These calculated values have been blurred a little, so none is exact

[approximate r2SCAN] CdTe, Ru atom at an interstitial site in the 0 charge state, zinc-blende, unpaired electrons: 2 (remark: The search reached its limit of time before it had tried every likely hop, so a lower path is likelier than usual): migration barrier (in all three dimensions) = 0.31 eV
[approximate HSE06] zinc-blende SiGe (F-43m), interstitial F next to interstitial F, an ordered alloy (remark: F_i–F_i(0) can rearrange into a lower defect; F_i(+1) can rearrange into a lower defect; F_i can rearrange into a lower defect): binding energy of the pair in charge state 0 = 0.81 eV
[approximate HSE06] rutile GeO2, single Al atom replacing Ge and substitutional Sb on the Ge site side by side: binding energy (positive if they attract) (Al_Ge(-1) + Sb_Ge(+1) → Al_Ge–Sb_Ge(0)) = 1 eV
[approximate HSE06] hexagonal La2O3, Al-on-La substitution as a nearest neighbour of the Sr_La substitutional defect (remark: the host may rearrange around Al_La–Sr_La(+1)): +1/0 level relative to the VBM = 1.45 eV
[approximate HSE06] β-Ga2O3 (C2/m), Hf on Ga's site next to Hf on Ga's site: equilibrium binding energy at the conduction band's bottom = -0.33 eV
[approximate HSE06] alpha-quartz SiO2 (P3221), N_O-Li_i complex: binding energy of the pair in charge state 0 = 1.34 eV
[approximate r2SCAN] TiSi2, W_Ti–V_Ti pair, C54 (remark: In r2SCAN the search met a form with two or more host atoms on other elements' sites, 1.3 eV under the path's top): migration barrier (in all three dimensions) = 5.25 eV
[approximate r2SCAN] β-Si3N4, Br(i), q = +1: rate-limiting migration barrier (along [0 0 1]) = 0.42 eV